Surrogate-model predictions for materials that may not exist (not simulated directly):

According to ML-r2SCAN, the (10-1) surface of Ce3CoC4 in P-1 has a WF of 2.32 eV.